Predictions of a model fitted to DFT for known or invented materials (not calculations)

tetragonal Ga2PtZr3 (P4/mmm, no. 123) by ML-r²SCAN => plasma frequency 4.17 eV
orthorhombic PtIrCa2Ge4 (Amm2, no. 38) by ML-r²SCAN => plasma frequency 4.65 eV
hexagonal Pd9Sc2LuCa6 (P63/mmc, no. 194) by ML-r²SCAN => plasma frequency 3.41 eV
rhombohedral Y2Fe3Ni3B8Ir5 (R3m, no. 160) by ML-r²SCAN => plasma frequency 1.82 eV
rhombohedral OSrNiY (R3m, no. 160) by ML-r²SCAN+rVV10 => plasma frequency 3.15 eV
MgPd2In5 (Immm) by ML-r²SCAN => plasma frequency 5.68 eV
monoclinic Pt4Ga8In9Mg3 (P2/m, no. 10) by ML-r²SCAN => plasma frequency 4.58 eV
monoclinic Rh2ScTeSe2 (P21/m, no. 11) by ML-r²SCAN+rVV10 => plasma frequency 2.17 eV
trigonal WRhSn3Ta3 (P-3m1, no. 164) by ML-r²SCAN => plasma frequency 3.23 eV
orthorhombic Zn2NiCa5 (Pbam, no. 55) by ML-r²SCAN => plasma frequency 2.82 eV
cubic Ti4Se5Bi (P213, no. 198) by ML-r²SCAN => plasma frequency 1.55 eV
cubic LaMoNb6 (Pm-3, no. 200) by ML-r²SCAN => plasma frequency 3.84 eV
rhombohedral Co2Fe10GaSi3 (R-3m, no. 166) by ML-r²SCAN => plasma frequency 4.72 eV
MoMn2 (Fd-3m) by ML-r²SCAN => plasma frequency 1.93 eV
tetragonal Ca2MgLa (P4mm, no. 99) by ML-r²SCAN => plasma frequency 2.29 eV
Ti3ScSn2C2 (P3m1) by ML-r²SCAN => plasma frequency 4.05 eV